Estimated by a model fitted to DFT

hexagonal Pt2B(10-10) deposited on hexagonal Ru(0001) was studied in ML-r2SCAN+rVV10, where its work of separation equals 4.26 J/m².
I41/amd WB(001) on P63/mmc Ti(10-11) was studied in ML-r2SCAN+rVV10, where its work of separation equals 5.15 J/m².
F-43m ZnTe(110) on Ama2 Sr2GeSe4(100) was studied in ML-r2SCAN+rVV10, where its work of separation equals 0.42 J/m².
Within ML-r2SCAN+rVV10, cubic TiRu(110) deposited on cubic TaIr3(100) is found to have a work of separation of 5.44 J/m².
tetragonal Zr2Ni(101) deposited on orthorhombic SrCaGe(001) was studied in ML-r2SCAN+rVV10 (remark: this method failed a lab check: work of separation), where its work of separation equals 1.52 J/m².
Within ML-r2SCAN+rVV10, 4H-CdBr2(0001) [4H polytype] deposited on trigonal SrMg2As2(0001) is found to have a work of separation of 0.27 J/m².
tetragonal Mo2N(001) deposited on cubic CsPbBr3(100) was studied in ML-r2SCAN+rVV10 (remark: this method failed a lab check: work of separation), where its work of separation equals 1.04 J/m².
monoclinic Ni3Sn4(001) deposited on hexagonal K3As(10-10) was studied in ML-r2SCAN+rVV10 (remark: this method failed a lab check: work of separation), where its work of separation equals 0.64 J/m².
Within ML-r2SCAN+rVV10, cubic Rb2Se(110) deposited on orthorhombic AlGaN2(100) [wurtzite (11-20)] is found to have a work of separation of 0.67 J/m².
Within ML-r2SCAN+rVV10, Fm-3m Cu(111) on P4/mbm Nb3B2(110) is found to have a work of separation of 3.72 J/m².
Within ML-r2SCAN+rVV10, rhombohedral KYS2(10-14) deposited on orthorhombic SiSe2(010) is found to have a work of separation of 0.31 J/m².
rhombohedral Bi(0001) deposited on hexagonal AlN(0001)A was studied in ML-r2SCAN+rVV10 (remark: this method failed a lab check: work of separation), where its work of separation equals 1.17 J/m².
monoclinic SrNb2O6(010) deposited on cubic ZnS(110) was studied in ML-r2SCAN+rVV10, where its work of separation equals 0.56 J/m².
Within ML-r2SCAN+rVV10, monoclinic Al2O3(100) deposited on orthorhombic SrHfO3(010) is found to have a work of separation of 2.14 J/m².
Within ML-r2SCAN+rVV10, cubic Li2S(110) deposited on monoclinic HgCdO2(11-1) is found to have a work of separation of 0.86 J/m².
Within ML-r2SCAN+rVV10, rhombohedral GeSb2Te4(0001) deposited on trigonal CaMg2N2(0001) is found to have a work of separation of 0.51 J/m².
the Hf(0001)–rutile-type TiO2(100) interface was studied in ML-r2SCAN+rVV10 (remark: this method failed a lab check: a work of adhesion's change between two substrates), where its work of separation equals 2.76 J/m².
the Au(111)–B2O3(01−11) interface was studied in ML-r2SCAN+rVV10 (remark: this method failed a lab check: a work of adhesion's change between two substrates), where its work of separation equals 0.34 J/m².
trigonal Sm2O2S(01-11) deposited on orthorhombic CdP2(100) was studied in ML-r2SCAN+rVV10, where its work of separation equals 0.51 J/m².
Within ML-r2SCAN+rVV10, L12 ThRh3(111) deposited on tetragonal MoO2(101) is found to have a work of separation of 2.79 J/m².
Within ML-r2SCAN+rVV10, hexagonal Be(10-10) deposited on B2 YbIn(110) is found to have a work of separation of 2.3 J/m².
NaCl-type InTe(111) deposited on orthorhombic Bi2SiO5(100) was studied in ML-r2SCAN+rVV10 (remark: this method failed a lab check: work of separation), where its work of separation equals 0.86 J/m².
Within ML-r2SCAN+rVV10, FeB-type TiB(101) deposited on tetragonal Pt2Si(112) is found to have a work of separation of 4.21 J/m².
tetragonal HfH2(101) deposited on cubic Si(111) was studied in ML-r2SCAN+rVV10 (remark: this method failed a lab check: work of separation), where its work of separation equals 2.4 J/m².